In place of calculations or measurements, all entries below give a machine-learned model's estimate of what the named method would yield. Some random noise has been added.

With exchange and correlation described by ML-predicted r2SCAN, the segregation energy (final minus initial energy as the dopant leaves the semiconductor interior for the best interface site) for a substitutional Bi atom sitting between the Eu film and the Si(001) surface (remark: an idealized interface) is about -1.43 eV.
Note on N at a site normally held by Si at the interface between Rh2Ge and Si(001) (remark: an idealized interface): segregation energy (dopant energy at the best interface site minus that inside the semiconductor) with ML-predicted r2SCAN is about -1.83 eV.
Modelling interstitial Mo where ZrGe2 (C49) meets Ge(001) (remark: an idealized interface) with ML-predicted r2SCAN, one finds that the interfacial segregation energy is -2.75 eV.
For the Ti_i defect at the junction of Co and Si(001) (remark: an idealized interface), the ML-predicted r2SCAN interface segregation energy is -1.1 eV.
The value we adopt for the ML-predicted r2SCAN segregation energy (energy change on moving the dopant from inside the semiconductor to its most stable interface site) of a single Ru interstitial sitting between the Cu film and the Si(110) surface (remark: an idealized interface) is -1.8 eV.
Evaluating the energy of segregation (dopant at the optimal interface site minus dopant in the semiconductor) for a single N interstitial at the interface of VCoSi on Si(111) (remark: an idealized interface) with ML-predicted r2SCAN gives -1.7 eV.
ML-predicted r2SCAN interface segregation energy (referenced to the dopant inside the semiconductor, negative if the best interface site attracts it) for a substitutional Ga atom at the interface of Si(001) with an overlayer of amorphous Zr0.9Y0.1O1.95 (remark: an idealized interface; a learned potential made the glass): about -0.1 eV.
We report the ML-predicted r2SCAN segregation energy (dopant energy at the best interface site minus that inside the semiconductor) for an extra Zr atom between lattice sites at the Si(111) face beneath a layer of WB2 (remark: an idealized interface) as -3.7 eV.
Q: What is the ML-predicted r2SCAN minimum segregation energy (interface minus semiconductor interior, at the most favourable site) for an extra Fe atom between lattice sites at the interface of Si(110) with an overlayer of Ti3Pt5 (relaxed from COD 1522192) (remark: an idealized interface)? A: -1.93 eV.
